Properties predicted by machine learning for possibly hypothetical materials (not first-principles results).

RuO2 (110)/PdS2 monolayer by ML-r²SCAN+rVV10 => unrelaxed W_sep 0.50 J/m²
monolayer Bi2Se3 on Rh(111) by ML-r²SCAN+rVV10 => unrelaxed W_sep 1.67 J/m²
Tl (10-10)/WS2 monolayer by ML-r²SCAN+rVV10 => unrelaxed W_sep 0.40 J/m²
AuIn2 (111)/PtSe2 monolayer by ML-r²SCAN+rVV10 => unrelaxed W_sep 0.58 J/m²